Estimated by a model fitted to DFT

## Cu2CdGeS4 (010) (Pmn2_1)/Ar (111) (Fm-3m) interface
ML-r²SCAN+rVV10 results
work of separation: 0.15 J/m²

## GaAs (111)A (F-43m)/SrAgP (10-10) (P6_3/mmc) interface
ML-r²SCAN+rVV10 results
work of separation: 0.95 J/m²

## Mg-terminated MgB2 (0001) (aluminium diboride type)–W (110) interface
ML-r²SCAN+rVV10 results
remark: this method has passed no lab check, and failed one on pairs that react
work of separation: 3.17 J/m²

## CaZn2P2 (0001) (P-3m1)/CdS (0001)A (P6_3mc) interface
ML-r²SCAN+rVV10 results
work of separation: 0.85 J/m²

## Hf3Al3C5 (0001) (P6_3/mmc)/TiGe2 (010) (Fddd) interface
ML-r²SCAN+rVV10 results
work of separation: 2.34 J/m²

## Zr2InN (0001) (P6_3/mmc)/YbHg (110) (Pm-3m) interface
ML-r²SCAN+rVV10 results
work of separation: 2.54 J/m²

## Fm-3m Ca(111) on P63/mmc Nb2AlC(0001)
ML-r²SCAN+rVV10 results
work of separation: 2.15 J/m²

## YSi2 (11-20) (P6/mmm)/Ti5Se4 (110) (I4/m) interface
ML-r²SCAN+rVV10 results
work of separation: 1.08 J/m²